Within ML-r2SCAN meta-GGA, crystalline Ru3Zr/a-HfO2, interfacial oxygen 4.5 nm⁻² (remark: a learned potential made the glass) is found to have a unrelaxed work of separation of 3.55 J/m².

Within ML-r2SCAN meta-GGA, orthorhombic GaIO3Se (Pnma, No. 62) is found to have a hole mass of 2.48 m_e.

Interstitial H in Mg4HfN4 (R-3m) was studied in ML-HSE06 hybrid DFT (remark: further charges may be stable), where its transition level above valence band (+1/0) equals 2.04 eV.

monoclinic potassium scandium oxide KScO2 (P21/m, No. 11) was studied in ML-r2SCAN+rVV10, where its predicted band gap equals 4.33 eV.

Within ML-r2SCAN+rVV10, hexagonal intermetallic CaRh5 (P6/mmm, No. 191) is found to have a shear modulus of 80 GPa.

Within ML-r2SCAN meta-GGA, the (1 0 0) surface plane of tetragonal intermetallic MgPdSn4 (I4/mcm, No. 140) is found to have an adsorption energy of N by r2SCAN of 0.47 eV.

The (1 0 1) surface plane of tetragonal As4GeSnZn2 (I-4, No. 82) was studied in ML-r2SCAN+rVV10, where its surface energy equals 0.86 J/m2.

Within ML-r2SCAN meta-GGA, orthorhombic intermetallic Ca2Rh (Pnma, No. 62) is found to have a plasma frequency of 2.75 eV.

Within ML-HSE06+SOC, Ga0.875In0.125P/In0.25Ga0.75As0.3125P0.6875, strained to InP (001) (remark: this method failed a lab check) is found to have an electron barrier from the first layer into the second of -0.01 eV.

ZnGa2Se3S (P21/m) was studied in ML-r2SCAN+rVV10, where its hole mass equals 0.76 m_e.

Within ML-r2SCAN+rVV10, tetragonal Cs2I4Se (I4/mmm, No. 139) is found to have a predicted band gap of 1.74 eV.

Within ML-r2SCAN meta-GGA, orthorhombic Cu3LaPd3Si2Sr2 (C222, No. 21) (remark: without LO-TO splitting) is found to have a highest zone-center phonon frequency of 306 cm-1.